Q: What does ML-r²SCAN give for Pd6LaSi3 (space group Pmma)?
A: The reflectivity (550 nm) is 53.1 %.

Task: estimate the ML-r2SCAN+rVV10 result for HgTl2GeTe4 (space group I-42m).
Answer: estimated direct band gap with SOC 0.32 eV

Task: estimate the ML-r²SCAN result for Rh2ScMg7La3 (space group P4/mmm).
Answer: electrical resistivity times electron MFP 21.6 ×10⁻¹⁶ Ω m²

Q: What does ML-r2SCAN with HSE06 band edges give for N on O's site in Ba3MgTa2O9 (space group P-3m1) (in the growth that favours it most) (remark: further charges may be stable)?
A: The formation energy E_f of the defect with charge +2 for a Fermi level at the top of the valence band is -0.79 eV.